These calculated values have been blurred a little, so none is exact

Q: What does approximate HSE06 give for the Al–C complex (AlB–CB) in h-boron nitride?
A: The E$_b$ (neutral defects, positive means attraction) is -0.36 eV.

Task: estimate the approximate HSE06 result for the Mg–W complex (MgHf–WHf) in hafnium zirconate (Pc) (modeled as an ordered alloy).
Answer: E$_b$ (Mg$_{\mathrm{Hf}}^{2-}$ + W$_{\mathrm{Hf}}^{+}$ → (Mg$_{\mathrm{Hf}}$–W$_{\mathrm{Hf}}$)$^{-}$, positive means attraction) 0.3 eV

Task: estimate the approximate HSE06 result for the Mg–W complex (MgHf–WHf) in baddeleyite-type hafnium(IV) oxide.
Answer: E$_b$ (Mg$_{\mathrm{Hf}}^{2-}$ + W$_{\mathrm{Hf}}^{+}$ → (Mg$_{\mathrm{Hf}}$–W$_{\mathrm{Hf}}$)$^{-}$, positive means attraction) 0.93 eV

Q: What does approximate HSE06 give for the C–vacancy complex (CSi–VN) in β-trisilicon tetranitride (remark: C_Si–v_N can rearrange into a lower defect)?
A: The E$_b$ (C$_{\mathrm{Si}}^{0}$ + Vac$_{\mathrm{N}}^{3+}$ → (C$_{\mathrm{Si}}$–Vac$_{\mathrm{N}}$)$^{3+}$, positive means attraction) is 3.43 eV.

Q: What does approximate HSE06 give for the P–vacancy complex (PSi–VHf) in hafnon (hafnium(IV) silicate) (remark: P_Si–v_Hf can rearrange into a lower defect)?
A: The E$_b$ (P$_{\mathrm{Si}}^{+}$ + Vac$_{\mathrm{Hf}}^{2-}$ → (P$_{\mathrm{Si}}$–Vac$_{\mathrm{Hf}}$)$^{-}$, positive means attraction) is 1.06 eV.

Q: What does approximate HSE06 give for In on Si's site next to Sn on Si's site in diamond cubic Si (Fd-3m)?
A: The E$_b$ (n-type limit, E$_F$ = E$_c$, positive means attraction) is 0.01 eV.

Q: What does approximate HSE06 give for Zn on Ga's site next to a vacancy of In in InGaZnO4 (P2/m) (an ordered alloy) (remark: Zn_Ga–v_In can rearrange into a lower defect)?
A: The E$_b$ (Zn$_{\mathrm{Ga}}^{-}$ + Vac$_{\mathrm{In}}^{2-}$ → (Zn$_{\mathrm{Ga}}$–Vac$_{\mathrm{In}}$)$^{3-}$, positive means attraction) is -0.91 eV.

Task: estimate the approximate HSE06 result for the As–In complex (AsN–InGa) in hexagonal gallium mononitride.
Answer: E$_b$ (neutral defects, positive means attraction) -0.23 eV

Q: What does approximate HSE06 give for the C–vacancy complex (CAl–VO) in corundum (aluminum(III) oxide) (remark: C_Al–v_O(+3) may not be converged; C_Al–v_O can rearrange into a lower defect)?
A: The E$_b$ (C$_{\mathrm{Al}}^{+}$ + Vac$_{\mathrm{O}}^{2+}$ → (C$_{\mathrm{Al}}$–Vac$_{\mathrm{O}}$)$^{3+}$, positive means attraction) is 0.38 eV.

Q: What does approximate HSE06 give for the La–vacancy complex (LaSr–VTi) in tetragonal strontium titanium trioxide (remark: sensitive to the host's soft mode; the perfect host can distort, which the reference lacks; the host may rearrange around La_Sr–v_Ti(+1); La_Sr–v_Ti can rearrange into a lower defect; the host may rearrange around v_Ti(0); v_Ti can rearrange into a lower defect)?
A: The E$_b$ (La$_{\mathrm{Sr}}^{+}$ + Vac$_{\mathrm{Ti}}^{0}$ → (La$_{\mathrm{Sr}}$–Vac$_{\mathrm{Ti}}$)$^{+}$, positive means attraction) is -0.2 eV.

Task: estimate the approximate HSE06 result for interstitial H next to interstitial H in ZnTe (F-43m).
Answer: E$_b$ (H$_{\mathrm{i}}^{-}$ + H$_{\mathrm{i}}^{+}$ → (H$_{\mathrm{i}}$–H$_{\mathrm{i}}$)$^{0}$, positive means attraction) 2.91 eV

Task: estimate the approximate HSE06 result for the Nb–vacancy complex (NbTi–VO) in rutile (titanium(IV) oxide) (remark: sensitive to the host's soft mode).
Answer: E$_b$ (Nb$_{\mathrm{Ti}}^{0}$ + Vac$_{\mathrm{O}}^{0}$ → (Nb$_{\mathrm{Ti}}$–Vac$_{\mathrm{O}}$)$^{0}$, positive means attraction) -0.64 eV

Task: estimate the approximate HSE06 result for the Al–C complex (AlIn–CO) in bixbyite diindium trioxide (remark: Al_In–C_O(+6) may not be converged; C_O(+6) may not be converged).
Answer: E$_b$ (Fermi level at the host's own trapped hole's level, positive means attraction) 0.98 eV

Task: estimate the approximate HSE06 result for the C–Cd complex (CP–CdIn) in zinc-blende indium monophosphide (F$\bar{4}$3m) (remark: C_P–Cd_In can rearrange into a lower defect).
Answer: E$_b$ (neutral defects, positive means attraction) 0.08 eV

Task: estimate the approximate HSE06 result for the Cl–Ti complex (ClC–TiSi) in 4H-carborundum.
Answer: E$_b$ (Cl$_{\mathrm{C}}^{-}$ + Ti$_{\mathrm{Si}}^{0}$ → (Cl$_{\mathrm{C}}$–Ti$_{\mathrm{Si}}$)$^{-}$, positive means attraction) 1.24 eV

Q: What does approximate HSE06 give for Cl on O's site next to Zr on Ga's site in beta-Ga2O3 (C2/m)?
A: The E$_b$ (neutral defects, positive means attraction) is -0.85 eV.